Q: What does ML-r²SCAN+rVV10 give for the (1 1 1) surface of Fe3Ga6NaSe12 (space group C2)?
A: The surface energy γ is 0.5 J m-2.